Predictions of a model fitted to DFT for real and hypothetical materials (not calculations).

NaZr8Sc2S6 [Cccm] by ML-r2SCAN (remark: without LO-TO splitting) → highest-frequency Γ mode without LO–TO splitting 361 cm-1
Ca₄TbO₁₀B₃ [Cm, #8] by ML-r2SCAN (remark: without LO-TO splitting) → highest-frequency Γ mode without LO–TO splitting 1339 cm-1
NiGa₈Ca₂SrO₁₆ [P1̄, #2] by ML-r2SCANh (remark: without LO-TO splitting) → highest-frequency Γ mode without LO–TO splitting 810 cm-1
Hf6InGaN10 [R-3] by ML-r2SCAN (remark: without LO-TO splitting) → highest-frequency Γ mode without LO–TO splitting 720 cm-1
Al₃LuO₆ [P4₂/nmc, #137] by ML-r2SCAN (remark: without LO-TO splitting) → highest-frequency Γ mode without LO–TO splitting 868 cm-1
melilite-type FeBa₂Ge₂O₇ by ML-r2SCAN+U (remark: without LO-TO splitting) → highest-frequency Γ mode without LO–TO splitting 826 cm-1
Rh₂NiO₄ [Fd3̄m, #227] by ML-r2SCAN+U (remark: without LO-TO splitting) → highest-frequency Γ mode without LO–TO splitting 619 cm-1
MnLaSbO₆ [P3̄1c, #163] by ML-PBEsol+U (remark: without LO-TO splitting) → highest-frequency Γ mode without LO–TO splitting 705 cm-1
HoAgTe2 [P43212] by ML-r2SCANh (remark: without LO-TO splitting) → highest-frequency Γ mode without LO–TO splitting 160 cm-1
VGaO₄ [P4, #75] by ML-HSE06 (remark: without LO-TO splitting) → highest-frequency Γ mode without LO–TO splitting 1025 cm-1
LiK₂Si₄As₅Te₂ [P1, #1] by ML-HSEsol (remark: without LO-TO splitting) → highest-frequency Γ mode without LO–TO splitting 474 cm-1
Ca11B14O32 [C2] by ML-r2SCAN (remark: without LO-TO splitting) → highest-frequency Γ mode without LO–TO splitting 1513 cm-1
FeTiSi₂ [Pbam, #55] by ML-r2SCAN (remark: without LO-TO splitting) → highest-frequency Γ mode without LO–TO splitting 470 cm-1
Ni₇Y₂Ge₇Te₂S₁₅ [P1̄, #2] by ML-r2SCAN+rVV10 (remark: without LO-TO splitting) → highest-frequency Γ mode without LO–TO splitting 394 cm-1
La₄Mn [Im3̄m, #229] by ML-r2SCAN (remark: without LO-TO splitting) → highest-frequency Γ mode without LO–TO splitting 132 cm-1
Pb₂Hf₄GdO₅ [I4/mmm, #139] by ML-r2SCAN (remark: without LO-TO splitting) → highest-frequency Γ mode without LO–TO splitting 585 cm-1
AgSb₂O₆ [C2/m, #12] by ML-PBEsol+U (remark: without LO-TO splitting) → highest-frequency Γ mode without LO–TO splitting 663 cm-1
GaAuY₂O₅ [P31m, #157] by ML-PBEsol+U (remark: without LO-TO splitting) → highest-frequency Γ mode without LO–TO splitting 689 cm-1
ordered W₀.₅Mo₀.₅O₃ [P1̄, #2] by ML-PBEsol+U (remark: without LO-TO splitting) → highest-frequency Γ mode without LO–TO splitting 1041 cm-1
MgIn2Se4 [I-42m] by ML-r2SCAN+rVV10 (remark: without LO-TO splitting) → highest-frequency Γ mode without LO–TO splitting 298 cm-1
CuS [Cmcm] by ML-r2SCAN (remark: without LO-TO splitting) → highest-frequency Γ mode without LO–TO splitting 408 cm-1
Cr₂Nb₂LaLi₉O₁₇ [C2/m, #12] by ML-r2SCAN (remark: without LO-TO splitting) → highest-frequency Γ mode without LO–TO splitting 878 cm-1
Zr2CoGe8 [P4/mmm] by ML-r2SCAN (remark: without LO-TO splitting) → highest-frequency Γ mode without LO–TO splitting 256 cm-1
BeAlF5 [C2/c] by ML-r2SCAN (remark: without LO-TO splitting) → highest-frequency Γ mode without LO–TO splitting 894 cm-1